{"compound": "Ag8AsPd2S2", "space_group": "No. 36", "method": "ML-DFT (r2SCAN)", "electron-phonon resistivity at 300 K [micro-ohm cm]": 53}